amorphous Fe61B31Si8
functional: ML-DFT (r2SCAN)
remark: a learned potential made the glass; the modulus is about 15% above a fully relaxed glass's
Young's modulus E: 209 GPa

amorphous Ag74Hf15Ti11 oxide
functional: ML-r²SCAN+rVV10
remark: a learned potential made the glass
Young's modulus E: 72 GPa

amorphous N39Si50B11 at 2.854 g/cm³
functional: ML-r²SCAN+rVV10
remark: a learned potential made the glass
Young's modulus E: 208 GPa

amorphous Ti56Zn23Ta16Sn5 oxide
functional: ML-r²SCAN+rVV10
remark: a learned potential made the glass
Young's modulus E: 111 GPa